Formula; Method; Remark; Young's modulus [GPa]
a-Ge0.7Ta0.3O2.15; ML-r2SCAN+rVV10; a learned potential made the glass; 62
Ni0.53Y0.47 metallic glass; ML-r2SCAN; "a learned potential made the glass; the modulus is about 15% above a fully relaxed glass's"; 54
a-Ge0.17As0.44Se0.39; ML-r2SCAN+rVV10; a learned potential made the glass; 21
amorphous Al73Si20Co7 oxide; ML-r2SCAN+rVV10; a learned potential made the glass; 134
a-Ti0.49Ge0.33Nb0.18O2.09; ML-r2SCAN+rVV10; a learned potential made the glass; 82
a-Ta0.52Sn0.03Se0.45; ML-r2SCAN+rVV10; a learned potential made the glass; 76
amorphous Al43Ni35Ge22 oxide; ML-r2SCAN+rVV10; a learned potential made the glass; 118
amorphous Si87Hf13 oxide; ML-r2SCAN+rVV10; a learned potential made the glass; 69